Estimates for ideal, clean interfaces

estimated r2SCAN+rVV10 gives a film of Ti3B4(001) on Li(110) a work of separation of 1.66 J/m².
estimated r2SCAN+rVV10 predicts that a film of NiSi2(111) on RbTbSe2(10-14) (remark: this method failed a lab check: work of separation) has a work of separation of 0.54 J/m².
estimated r2SCAN+rVV10 predicts that a film of PrHg(111) on MoSi2(110) has a work of separation of 2.39 J/m².
estimated r2SCAN+rVV10 predicts that a film of CuAu(101) on MgB2(10-11) has a work of separation of 2.38 J/m².
estimated r2SCAN+rVV10 predicts that Ba(110) on TiO2(001) (brookite structure) (remark: this method failed a lab check: a work of adhesion's change between two substrates) has a work of separation of 1.71 J/m².
estimated r2SCAN+rVV10 gives C2/c GdNbO4(110) on Pnma YFeO3(110) a work of separation of 1.52 J/m².
estimated r2SCAN+rVV10 predicts that a film of Cr(110) on ZrRu(110) has a work of separation of 4.19 J/m².
estimated r2SCAN+rVV10 predicts that a film of TiS3(101) on K2PtS2(001) has a work of separation of 0.41 J/m².
estimated r2SCAN+rVV10 gives a film of TaB(111) on hexagonal MoS2(0001) (remark: this method failed a lab check: work of separation) a work of separation of 1 J/m².
estimated r2SCAN+rVV10 gives a film of FePt(100) on SiSe2(100) (remark: this method failed a lab check: work of separation) a work of separation of 1.57 J/m².
estimated r2SCAN+rVV10 gives I41md NbAs(001) on I41/a SrZnF4(001) (remark: this method failed a lab check: work of separation) a work of separation of 1.53 J/m².
estimated r2SCAN+rVV10 predicts that P-3m1 Ta2C(01-11) on P42/mnm MgF2(100) (remark: this method failed a lab check: work of separation) has a work of separation of 0.66 J/m².
estimated r2SCAN+rVV10 predicts that a film of CrN(100) on Cu2WS4(001) has a work of separation of 0.47 J/m².
estimated r2SCAN+rVV10 predicts that a film of TiSb2(112) on tetragonal YSi2(001) has a work of separation of 1.45 J/m².
estimated r2SCAN+rVV10 gives a film of TiSe2(0001) on Ba2PbO4(001) (remark: this method failed a lab check: work of separation) a work of separation of 0.47 J/m².
estimated r2SCAN+rVV10 gives a film of Mo3Ga(110) on LaPb3(110) a work of separation of 3.05 J/m².
estimated r2SCAN+rVV10 gives a film of MgGeP2(001) on BaZrO3(110) a work of separation of 1.46 J/m².
estimated r2SCAN+rVV10 predicts that a film of Cu(111) on PdCu3(100) has a work of separation of 3.4 J/m².
estimated r2SCAN+rVV10 gives Ru(0001) deposited on ReB2(10−10) (remark: this method has passed no lab check, and failed one on pairs that react) a work of separation of 5.26 J/m².
estimated r2SCAN+rVV10 gives a film of ZrB2(10-11) on YAg(110) a work of separation of 2.66 J/m².
estimated r2SCAN+rVV10 predicts that Fe(110) deposited on C54-structured TiSi2(111) (remark: this method has passed no lab check, and failed one on pairs that react) has a work of separation of 4.06 J/m².
estimated r2SCAN+rVV10 predicts that a film of TiSi2(001) [Cmcm] on Rh(100) has a work of separation of 5.1 J/m².
estimated r2SCAN+rVV10 predicts that a film of YB12(111) on PrCd(100) has a work of separation of 3.66 J/m².
estimated r2SCAN+rVV10 gives Ba(110) deposited on Mo2C(111) (remark: this method has passed no lab check, and failed one on pairs that react) a work of separation of 1.93 J/m².